Estimates for ideal, clean interfaces

Within estimated r2SCAN+rVV10, a Cmcm Y3Ge4 (001)/I-42d CuAlSe2 (110) junction (remark: this method failed a lab check: work of separation) is found to have a work of separation of 1.58 J/m².

a P6_3/mmc Ti2GaC (0001)/Pnma Sr2Si (001) junction was studied in estimated r2SCAN+rVV10 (remark: this method failed a lab check: work of separation), where its work of separation equals 1.93 J/m².

Fm-3m Pt(111) on I4/mmm TiAl3(101) was studied in estimated r2SCAN+rVV10, where its work of separation equals 5.07 J/m².

a Pnma PdSi (101)/P4/mmm NbRu (101) junction was studied in estimated r2SCAN+rVV10, where its work of separation equals 3.53 J/m².

a Fm-3m Ag (100)/P6_3/mmc Pt2Si3 (10-10) junction was studied in estimated r2SCAN+rVV10, where its work of separation equals 2 J/m².

Within estimated r2SCAN+rVV10, a C2/m TaSb2 (20-1)/Cmcm NiB (110) junction is found to have a work of separation of 2.05 J/m².

Within estimated r2SCAN+rVV10, an Ibam Ti6Ge5 (010)/P6_3/mmc Mg (0001) junction is found to have a work of separation of 1.74 J/m².

a Cmcm BaZnOS (010)/R-3m CuCrO2 (1-102) junction was studied in estimated r2SCAN+rVV10, where its work of separation equals 1.18 J/m².

a F-43m InSb (110)/R-3 TiNb3O6 (10-11) junction was studied in estimated r2SCAN+rVV10, where its work of separation equals 0.49 J/m².

Within estimated r2SCAN+rVV10, Fm-3m Rh(100) on I-4 Zr3Te(100) is found to have a work of separation of 4.26 J/m².

Within estimated r2SCAN+rVV10, the TiC (110)/Pb (111) interface (remark: this method has passed no lab check, and failed one on pairs that react) is found to have a work of separation of 2.02 J/m².

Within estimated r2SCAN+rVV10, P63/mmc Be(10-10) on P-4m2 Ga2AsP(112) [zincblende (110)] (remark: this method failed a lab check: work of separation) is found to have a work of separation of 1.48 J/m².

an Im-3m W (110)/R-3c InF3 (10-14) junction was studied in estimated r2SCAN+rVV10 (remark: this method failed a lab check: work of separation), where its work of separation equals 2.04 J/m².

Within estimated r2SCAN+rVV10, Pm-3m CoAl(110) on P63/mmc Cr2AlC(0001) is found to have a work of separation of 4.97 J/m².

Within estimated r2SCAN+rVV10, an I4_1md TaP (103)/Fm-3m Pd (100) junction is found to have a work of separation of 3.82 J/m².

a P4/nmm BiOI (001)/I4/mmm Sr3Ti2O7 (001) junction was studied in estimated r2SCAN+rVV10, where its work of separation equals 0.31 J/m².

Pmn21 TaIrTe4(001) on Fm-3m PaN(100) was studied in estimated r2SCAN+rVV10, where its work of separation equals 1.28 J/m².

I4/mcm Nb5Si3(110) on P2/c ScTaO4(010) was studied in estimated r2SCAN+rVV10 (remark: this method failed a lab check: work of separation), where its work of separation equals 1.93 J/m².

an I-42d CuGaS2 (110)/F-43m AlSb (110) junction was studied in estimated r2SCAN+rVV10, where its work of separation equals 0.6 J/m².

a P6_422 TaSi2 (0001)/Fm-3m Au (111) junction was studied in estimated r2SCAN+rVV10, where its work of separation equals 2.77 J/m².

the Ti-ended Ti2GaC (0001)/Cu (001) interface was studied in estimated r2SCAN+rVV10 (remark: this method has passed no lab check, and failed one on pairs that react), where its work of separation equals 4.38 J/m².

Within estimated r2SCAN+rVV10, a P6_3/mmc Ru2B3 (10-10)/R-3m KLaS2 (10-14) junction (remark: this method failed a lab check: work of separation) is found to have a work of separation of 1.34 J/m².

Within estimated r2SCAN+rVV10, a P6_3/mmc PtSn (10-10)/R-3m RbHoSe2 (10-11) junction (remark: this method failed a lab check: work of separation) is found to have a work of separation of 0.67 J/m².

Within estimated r2SCAN+rVV10, an I4/mcm Nb5Si3 (101)/Immm RbO (011) junction (remark: this method failed a lab check: work of separation) is found to have a work of separation of 0.77 J/m².

Within estimated r2SCAN+rVV10, a Pm-3m BaMoO3 (100)/I4_1/amd ScPO4 (110) junction (remark: this method failed a lab check: work of separation) is found to have a work of separation of 1.04 J/m².

a P6_3/mcm Ti5Si3 (10-10)/Fd-3m Bi2Ru2O7 (110) junction was studied in estimated r2SCAN+rVV10, where its work of separation equals 5.3 J/m².

Within estimated r2SCAN+rVV10, the SnO (001)/Ga (010) interface (remark: this method failed a lab check: a work of adhesion's change between two substrates) is found to have a work of separation of 0.4 J/m².

Ca(001) on LaAlO3(10−14) (rhombohedral perovskite structure) was studied in estimated r2SCAN+rVV10 (remark: this method failed a lab check: a work of adhesion's change between two substrates), where its work of separation equals 1.19 J/m².

Ru(0001) on Sc-ended ScB2(0001) (aluminium diboride structure) was studied in estimated r2SCAN+rVV10 (remark: this method has passed no lab check, and failed one on pairs that react), where its work of separation equals 4.57 J/m².

a Pnma GdAlO3 (001)/Pm-3m Na3OCl (110) junction was studied in estimated r2SCAN+rVV10, where its work of separation equals 1.1 J/m².

Within estimated r2SCAN+rVV10, Pm-3n Cr3Si(100) on R32 Ni3Se2(01-12) is found to have a work of separation of 2.99 J/m².

Within estimated r2SCAN+rVV10, an Im-3m Li (100)/Pm-3m LaPd3 (100) junction is found to have a work of separation of 2.71 J/m².